Neural-network predictions for known or invented materials (not calculations).

ML-r²SCAN+rVV10 run on VTe₂/ML HfSe₂ junction finished: work of separation without relaxation = 0.27 J m-2
ML-r²SCAN+rVV10 run on monolayer ZrS3 on RuAl(110) finished: work of separation without relaxation = 3.35 J m-2